# Values estimated by a neural network for materials that may not exist (not first-principles results)

ML-r²SCAN+rVV10 with HSE06 band edges predicts that Fm-3m CaO(100) on Pnma CaTiO3(100), fit 3 has a ΔEv (film relative to the substrate) of 1.43 eV.

ML-r²SCAN and r²SCAN+rVV10 predicts that BiYSe3 (P21/m) has an ε∞ of 8.8.

ML-r²SCAN+rVV10 predicts that amorphous Mg14Si9Se72S5 (remark: a learned potential made the glass) has a mass per unit volume of 3.80 g/cc.

ML-r²SCAN+rVV10 with HSE06 band edges gives monolayer GeS on NiTe2 (remark: this method failed a lab check) an electron Schottky barrier of 1.35 eV.

ML-HSE06+SOC predicts that the HgxZn1−xSe (x = 0.25)–Hg0.3125Zn0.0625Cd0.625S heterointerface, coherently strained to (001)-oriented InP (remark: this method failed a lab check) has a ΔEv (first layer relative to the second layer) of 0.50 eV.

ML-r²SCAN with HSE06 band edges predicts that Cr replacing Ga in monoclinic CaGa2O4 (growth conditions most conducive to defect formation) (remark: further charges may be stable) has a defect formation energy with EF halfway between the VBM and CBM of 0.58 eV.

ML-DFT (r2SCAN) gives AgNi2Sb2 (I4/mmm, #139) a plasma frequency of 5.30 eV.

ML-r²SCAN with HSE06 band edges gives a vacancy on the N sublattice in Ga2AlN3 (Imm2, #44) (growth conditions most conducive to defect formation) (remark: further charges may be stable) a defect formation energy with EF halfway between the VBM and CBM of 1.84 eV.

ML-r²SCAN+rVV10 predicts that a BiScO2(0001) slab (R-3, #148) has a surface formation energy of 0.69 J m⁻².

ML-DFT (r2SCAN) predicts that AuGaYO4 (P2/c, #13) has a heat of formation of -2.10 eV atom⁻¹.

ML-r²SCAN+U gives SrMn4CdW2O12 (P4/mmm, #123) (remark: without LO-TO splitting) an ω_max(Γ) of 834 cm^-1.

ML-DFT (r2SCAN) gives CoInCrS3 (C2/m, #12) an estimated energy band gap of 0.00 eV.

ML-r²SCAN+rVV10 predicts that Cs2Rb4Sr4Zn2O9 (C2, #5) has a bulk modulus B of 45.2 GPa.

ML-HSE06 on a learned potential's paths predicts that F diffusion via vacancies in Ba4Y3F17 (R-3, #148) (ion charge: 1, path: the easiest) has an activation energy for migration of 0.29 eV.

ML-HSE06+SOC gives the InP–Al0.25Ga0.75As0.875P0.125 heterointerface, coherently strained to (001)-oriented InP (remark: this method failed a lab check) a ΔEv (first layer relative to the second layer) of -0.46 eV.

ML-hybrid DFT (HSE06) gives FrCr4S8 (C2/m) an estimated energy band gap of 0.00 eV.

ML-DFT (r2SCAN) gives a BaSbO4(11-1) slab (P21/c, #14) a ΔE_ads(OOH) at the r²SCAN level of 3.75 eV.

ML-DFT (r2SCAN) gives YbCo (Pm-3m, #221) a heat of formation of 0.06 eV atom⁻¹.

ML-DFT (r2SCAN) gives HfZr3Ga27Fe8Pt9 (P1, #1) a room-temperature resistivity of 95 uOhm cm.

ML-r²SCAN+rVV10 gives amorphous SiCN (atomic ratio Si:C:N = 28:55:17, density 2.971 g/cm³) (remark: a learned potential made the glass) a ΔE_form of 0.09 eV atom⁻¹.

ML-DFT (r2SCAN) gives AgY4Al5 (P-421m, #113) a bulk modulus B of 71 GPa.

ML-DFT (r2SCAN) gives yttrium in ruthenium at 800 K an intergranular segregation free energy of -1.09 eV.

ML-r²SCAN+rVV10 predicts that monolayer h-BN on V(110) has an energy per unit area to separate the interface into unrelaxed slabs of 1.57 J m⁻².

ML-DFT (r2SCAN) predicts that an isolated Fe solute atom in Sm (P63/mmc, #194) has a solution energy referenced to the solute's elemental chemical potential of 1.27 eV.